Estimates, from a fitted model

Columns: ML-estimated room-temperature resistivity [μΩ cm]; ML-estimated polycrystalline bulk modulus [gigapascals]; ML-estimated Debye temperature [kelvin]; ML-estimated coefficient of thermal conductivity [W/(m K)]; ML-estimated hardness [GPa]
Hg₄Al₃ = 27.6 61 147 28.0 1.75
YB₂CRu₂ = 61 216 440 20.9 10.5
PrFe4Si12 [Im-3] = 135 151 653 6.3 10.8
NiZrSi = 186 170 512 8.9 9.5
LiNiAs = 79 77 307 12.1 3.59
Au₂Ir₉Dy₁₅Ca₆Ce₆ = 105 61 170 1.65 2.82
Sm2Ho3Rh15C5 = 71 196 328 6.5 4.36
CuZrP₂ = 72 133 423 14.7 6.1
Ti₅Si₀.₃₁Ir₂.₆₉ = 144 212 359 6.5 10.7
Co₂LaPN = 115 148 416 7.2 8.9
Ru₃Ba₂O₉ = 377 109 328 2.87 6.6
K2SrMn2Ni2 = 77 20.4 181 8.9 1.74
PbIr₂Zr = 82 186 211 12.0 5.1
V₅Ni = 60 176 419 17.8 4.93
SbPd₂ = 54 132 192 14.8 2.90
Er₂CeP₃ = 121 96 322 2.47 6.4
rhombohedral PtMgO₂ [R3̄m] = 6.8 193 441 103 9.0
tetragonal Cu₂EuP₂ [I4/mmm] = 87 80 294 10.9 4.02
MnBiIr = 118 111 194 9.2 3.37
Ce₂.₄Tb₀.₆YO₀.₈₇ = 91 52 204 7.0 1.63
cubic BiCo [Fm3̄m] = 60 110 239 14.8 3.73
SnRh₂La = 47.9 114 246 17.9 4.77
Ba5In4Pt10 = 38.8 78 187 20.2 3.83
Mn₂B₃Pd₇W₃ = 65 230 304 14.0 7.3